| Formula | Functional | Remark | Electron barrier [eV] |
|---|---|---|---|
| monolayer ZrS3 on ZrSiSe | ML-r2SCAN+rVV10 with HSE06 band edges | this method failed a lab check | 0.29 |
| 1L BiOBr on a PtTe electrode | ML-r2SCAN+rVV10 with HSE06 band edges | this method failed a lab check | -0.04 |
| 1L GaSe on a Ti3C2Cl2 electrode | ML-r2SCAN+rVV10 with HSE06 band edges | this method failed a lab check | 1.24 |
| monolayer ZrS2 on Cu(100) | ML-r2SCAN+rVV10 with HSE06 band edges | this method failed a lab check | 0.37 |
| monolayer WSSe (S side down) on Al(111) | ML-r2SCAN+rVV10 with HSE06 band edges | this method failed a lab check | 0.38 |
| 1L ZrSe2 on an IrTe2 electrode | ML-r2SCAN+rVV10 with HSE06 band edges | this method failed a lab check | 0.26 |
| 1L BiOI on a PdTe2 electrode | ML-r2SCAN+rVV10 with HSE06 band edges | this method failed a lab check | -0.06 |
| 1L ZrNCl on an AuAl2 (111) electrode | ML-r2SCAN+rVV10 with HSE06 band edges | this method failed a lab check | 0.11 |
| monolayer HfSe2 on NiAl(110) | ML-r2SCAN+rVV10 with HSE06 band edges | this method failed a lab check | 0.24 |
| monolayer WSi2N4 on PdBi2 | ML-r2SCAN+rVV10 with HSE06 band edges | this method failed a lab check | 0.69 |
| monolayer SnSe2 on TaC(100) | ML-r2SCAN+rVV10 with HSE06 band edges | this method failed a lab check | 0.02 |
| 1L SnS on a Mg (0001) electrode | ML-r2SCAN+rVV10 with HSE06 band edges | this method failed a lab check | 0.65 |
| monolayer PbI2 on TiN(110) | ML-r2SCAN+rVV10 with HSE06 band edges | this method failed a lab check | 0.61 |
| 1L WSSe (S side down) on an Ir (111) electrode | ML-r2SCAN+rVV10 with HSE06 band edges | this method failed a lab check | 0.75 |
| 1L MoSSe (S side down) on a VSe2 electrode | ML-r2SCAN+rVV10 with HSE06 band edges | this method failed a lab check | 0.77 |
| monolayer GaTe on VN(100) | ML-r2SCAN+rVV10 with HSE06 band edges | this method failed a lab check | 0.41 |
| 1L PdSe2 on a Pd (111) electrode | ML-r2SCAN+rVV10 with HSE06 band edges | this method failed a lab check | 1.03 |
| 1L SnSe2 on a ZrSiTe electrode | ML-r2SCAN+rVV10 with HSE06 band edges | this method failed a lab check | 0.24 |
| 1L ZrSe2 on a Tl (0001) electrode | ML-r2SCAN+rVV10 with HSE06 band edges | this method failed a lab check | 0.21 |
| 1L GaTe on a ZrSiSe electrode | ML-r2SCAN+rVV10 with HSE06 band edges | this method failed a lab check | 1.33 |
| monolayer GeSe on W(100) | ML-r2SCAN+rVV10 with HSE06 band edges | this method failed a lab check | 0.99 |
| 1L GaTe on a Co (0001) electrode | ML-r2SCAN+rVV10 with HSE06 band edges | this method failed a lab check | 0.57 |
| 1L Bi2Te3 on a ZrTe2 electrode | ML-r2SCAN+rVV10 with HSE06 band edges | this method failed a lab check | -0.07 |
| monolayer Sb2Te3 on TaC(100) | ML-r2SCAN+rVV10 with HSE06 band edges | this method failed a lab check | -0.39 |
| 1L PdS2 on a HfN (100) electrode | ML-r2SCAN+rVV10 with HSE06 band edges | this method failed a lab check | 0.96 |
| 1L Bi2Te3 on a Rh (100) electrode | ML-r2SCAN+rVV10 with HSE06 band edges | this method failed a lab check | -0.51 |
| monolayer MoTe2 on MoSi2(110) | ML-r2SCAN+rVV10 with HSE06 band edges | this method failed a lab check | 0.51 |
| 1L WSSe (Se side down) on a HfSiS electrode | ML-r2SCAN+rVV10 with HSE06 band edges | this method failed a lab check | 1.48 |
| 1L BiOI on a Ca2N electrode | ML-r2SCAN+rVV10 with HSE06 band edges | this method failed a lab check | -0.73 |
| 1L MoSi2N4 on a Ti3C2Cl2 electrode | ML-r2SCAN+rVV10 with HSE06 band edges | this method failed a lab check | 1.24 |
| 1L α-In2Se3 (tetrahedral In down) on an Al (100) electrode | ML-r2SCAN+rVV10 with HSE06 band edges | this method failed a lab check | 0.33 |
| monolayer HfSe2 on Bi(01-12) | ML-r2SCAN+rVV10 with HSE06 band edges | this method failed a lab check | 0.22 |